Approximate values from a learned model for possibly hypothetical materials.

We ran an ML model of the study of a defect (r²SCAN+rVV10, against HSE06's band edges) on N on S's site in KLaSiS4 (space group P21) (remark: further charges may be stable) and found that its mid-gap defect formation energy in the most favourable chemical-potential limit is 1.74 eV. When the N interstitial (N$_{i}$) in As$_{2}$InK$_{3}$ (space group Ibam, no. 72) is calculated with an ML model of the study of a defect (r²SCAN+rVV10, against HSE06's band edges) (remark: further charges may be stable), the mid-gap defect formation energy in the most favourable chemical-potential limit is 2.31 eV. We ran ML-r²SCAN+rVV10 with HSE06 band edges on a Cr vacancy (V$_{Cr}$) in CrS$_{3}$Sb (space group Pnma, no. 62) (in the growth that favours it most) (remark: further charges may be stable) and found that its defect formation energy with E$_{F}$ halfway between the VBM and CBM is 1.63 eV. When a Pt vacancy (V$_{Pt}$) in LiPt$_{2}$S$_{4}$ (space group P2/m, no. 10) (in the growth that favours it most) is calculated with ML-r²SCAN with HSE06 band edges (remark: further charges may be stable), the defect formation energy with E$_{F}$ halfway between the VBM and CBM is 1.43 eV. We ran ML-r²SCAN with HSE06 band edges on Cl on Se's site in La3AlVIn7Se17 (space group C2) (in the growth that favours it most) (remark: further charges may be stable) and found that its defect formation energy with E$_{F}$ halfway between the VBM and CBM is 0.36 eV. When Al at the Sn position (Al$_{Sn}$) in CdCu$_{2}$S$_{2}$Se$_{2}$Sn (space group C2, no. 5) (in the growth that favours it most) is calculated with ML-r²SCAN with HSE06 band edges (remark: further charges may be stable), the defect formation energy with E$_{F}$ halfway between the VBM and CBM is 0.63 eV. When N at the Ge position (N$_{Ge}$) in GeMg$_{2}$ (space group Fm$\bar{3}$m, no. 225) (in the growth that favours it most) is calculated with ML-r²SCAN with HSE06 band edges (remark: further charges may be stable), the defect formation energy with E$_{F}$ halfway between the VBM and CBM is 2.52 eV. When a Ge vacancy (V$_{Ge}$) in GeO$_{3}$Sr$_{2}$ (space group P$\bar{1}$, no. 2) (in the growth that favours it most) is calculated with ML-r²SCAN with HSE06 band edges (remark: further charges may be stable), the defect formation energy with E$_{F}$ halfway between the VBM and CBM is 1.65 eV.